Estimates for ideal, clean interfaces

Q: What does ML-r2SCAN+rVV10 give for BiPO4 (0001) with a Rb2PtCl6 (111) overlayer?
A: The work per unit area to separate the interface into two free surfaces is 0.4 J m⁻².

Q: What does ML-r2SCAN+rVV10 give for La (0001) [P6<sub>3</sub>/mmc] with a W (100) [Im-3m] overlayer?
A: The work per unit area to separate the interface into two free surfaces is 3.5 J m⁻².

Task: estimate the ML-r2SCAN+rVV10 result for Fm-3m TaN(100) on P42/ncm AuBr(001) (remark: this method failed a lab check: work of separation).
Answer: work per unit area to separate the interface into two free surfaces 0.6 J m⁻²

Q: What does ML-r2SCAN+rVV10 give for ScGe (001) [Cmcm] with a MgAg (110) [Pm-3m] overlayer?
A: The work per unit area to separate the interface into two free surfaces is 1.6 J m⁻².

Q: What does ML-r2SCAN+rVV10 give for NaLuS<sub>2</sub> (10-14) [R-3m] with a BN (0001) [P6<sub>3</sub>/mmc] overlayer?
A: The work per unit area to separate the interface into two free surfaces is 0.3 J m⁻².

Task: estimate the ML-r2SCAN+rVV10 result for the B-ended ScB<sub>2</sub> (11−21)/Li (110) interface (remark: this method has passed no lab check, and failed one on pairs that react).
Answer: reversible work per unit area to separate the interface into two free surfaces 2.7 J m⁻²

Task: estimate the ML-r2SCAN+rVV10 result for I41md NbP(001) on Fd-3m SrPd2(111).
Answer: work per unit area to separate the interface into two free surfaces 2.3 J m⁻²

Q: What does ML-r2SCAN+rVV10 give for Ba<sub>3</sub>P<sub>2</sub>O<sub>8</sub> (0001) [R-3m] with a SrTl (111) [Pm-3m] overlayer (remark: this method failed a lab check: work of separation)?
A: The work per unit area to separate the interface into two free surfaces is 1 J m⁻².

Q: What does ML-r2SCAN+rVV10 give for the Al-ended Nb<sub>2</sub>AlC (0001)/Sr (001) interface (remark: this method has passed no lab check, and failed one on pairs that react)?
A: The reversible work per unit area to separate the interface into two free surfaces is 1.6 J m⁻².

Task: estimate the ML-r2SCAN+rVV10 result for Y<sub>3</sub>TaO<sub>7</sub> (100) [C222<sub>1</sub>] with a Sc<sub>2</sub>Se<sub>3</sub> (001) [Fddd] overlayer.
Answer: work per unit area to separate the interface into two free surfaces 1.1 J m⁻²

Task: estimate the ML-r2SCAN+rVV10 result for BAsO<sub>4</sub> (100) [I-4] with a TiRu (100) [Pm-3m] overlayer (remark: this method failed a lab check: work of separation).
Answer: work per unit area to separate the interface into two free surfaces 3.6 J m⁻²

Q: What does ML-r2SCAN+rVV10 give for MgPd (100) [Pm-3m] with an Ir<sub>2</sub>P (110) [Fm-3m] overlayer?
A: The work per unit area to separate the interface into two free surfaces is 3.2 J m⁻².